Values estimated by a neural network (not calculations)

Crystal	Space group	Case	Theory	Result
Na5LaW4O16	I41/a	-	ML-r2SCAN	bulk modulus 48 GPa
ZnSe (111)A on top of BaMg2Bi2 (0001)	-	-	ML-r2SCAN+rVV10 with HSE06 band edges	valence band offset Ev(ZnSe) − Ev(BaMg2Bi2) -1.5 eV
CuMgF6	P-1	-	ML-r2SCAN+rVV10	ΔHf -2.2 eV/atom
TiPbO3	R-3	(01-12) face, from the bulk band edges	ML-r2SCAN+U	valence band maximum below the vacuum level 5.1 eV